According to ML-r²SCAN+rVV10, tetragonal Ti2N(110) covered by tetragonal Sn(110) has a shortest interatomic distance across the interface of 2.7 angstrom. At the ML-r²SCAN+rVV10 level, cubic NaCl(100) covered by hexagonal MnBi(10-10) shows a shortest interatomic distance across the interface of 3.4 angstrom. At the ML-r²SCAN+rVV10 level, rhombohedral Ba2PCl(0001) covered by cubic ScPd3(110) shows a shortest interatomic distance across the interface of 2.4 angstrom. At the ML-r²SCAN+rVV10 level, cubic InAs(110) covered by rhombohedral CdCl2(0001) shows a shortest interatomic distance across the interface of 3.5 angstrom. According to ML-r²SCAN+rVV10, cubic ZrO2(111) covered by cubic LaPd3(100) has a shortest interatomic distance across the interface of 2.3 angstrom. At the ML-r²SCAN+rVV10 level, cubic ZrRh3(100) covered by hexagonal CrSi2(10-10) shows a shortest interatomic distance across the interface of 2.2 angstrom. At the ML-r²SCAN+rVV10 level, rhombohedral NaHoS2(10-14) covered by cubic LiF(100) shows a shortest interatomic distance across the interface of 2.4 angstrom. According to ML-r²SCAN+rVV10, cubic CuCl(110) covered by hexagonal WSe2(0001) has a shortest interatomic distance across the interface of 3.0 angstrom. At the ML-r²SCAN+rVV10 level, rhombohedral NaYS2(0001) covered by orthorhombic WP2(010), lattice match 3 shows a shortest interatomic distance across the interface of 2.9 angstrom. According to ML-r²SCAN+rVV10, C2/c Pd5B2(11-1) on P6/mmm NdGa2(0001), fit 4 has a shortest interatomic distance across the interface of 2.5 angstrom. At the ML-r²SCAN+rVV10 level, Fm-3m Co(111) on I4/mmm NbPd3(112) shows a shortest interatomic distance across the interface of 2.5 angstrom. According to ML-r²SCAN+rVV10, Cmcm ZrSi2(010) on P213 OsSi(100) has a shortest interatomic distance across the interface of 2.4 angstrom. At the ML-r²SCAN+rVV10 level, tetragonal Ta2Se(001) covered by cubic Na(110) shows a shortest interatomic distance across the interface of 2.9 angstrom. At the ML-r²SCAN+rVV10 level, orthorhombic YCuS2(100) covered by SiO2(101) (P4_12_12) shows a shortest interatomic distance across the interface of 2.0 angstrom. According to ML-r²SCAN+rVV10, trigonal SiO2(01-11) covered by orthorhombic BaTiO3(100) has a shortest interatomic distance across the interface of 1.6 angstrom. According to ML-r²SCAN+rVV10, cubic CdTe(110) covered by trigonal MgBr2(0001) has a shortest interatomic distance across the interface of 3.7 angstrom. At the ML-r²SCAN+rVV10 level, monoclinic PbTi3O7(100) covered by tetragonal Ba2ZrO4(001), lattice match 2 shows a shortest interatomic distance across the interface of 1.9 angstrom. At the ML-r²SCAN+rVV10 level, cubic ZrB12(100) covered by cubic Al(111) shows a shortest interatomic distance across the interface of 2.1 angstrom. At the ML-r²SCAN+rVV10 level, Im-3m Na(110) on C2/m AlWO4(20-1) shows a shortest interatomic distance across the interface of 2.2 angstrom. At the ML-r²SCAN+rVV10 level, tetragonal CdGeAs2(101) covered by cubic PbTe(111) shows a shortest interatomic distance across the interface of 2.8 angstrom. According to ML-r²SCAN+rVV10, P42/mnm GeO2(101) on R-3m RbLaO2(10-14) has a shortest interatomic distance across the interface of 1.8 angstrom. According to ML-r²SCAN+rVV10, cubic KBr(110) covered by tetragonal CuGaS2(110) has a shortest interatomic distance across the interface of 2.5 angstrom. According to ML-r²SCAN+rVV10, orthorhombic CoB(001) covered by orthorhombic HfSi2(001) has a shortest interatomic distance across the interface of 2.0 angstrom. According to ML-r²SCAN+rVV10, I4/mmm Hf3Te2(001) on P4/nmm ZrSiS(001) has a shortest interatomic distance across the interface of 3.5 angstrom.